At the ML-r2SCAN+rVV10 level, a (101)-oriented BeHgS2 surface (I-42d, tetragonal) shows a surface energy of 0.7 J/m².
At the ML-r2SCAN+rVV10 level, Ta3B2(100) (P4/mbm) on a TiC(100) (Fm-3m) substrate (remark: this method failed a lab check) shows a work of separation of 3.9 J/m².